ML estimates for possibly hypothetical materials (not simulated directly).

## Si20.3Zr6.7Hf6.3O66.7 glass
ML-r²SCAN+rVV10 results
remark: a learned potential made the glass
Young's modulus E: 79 GPa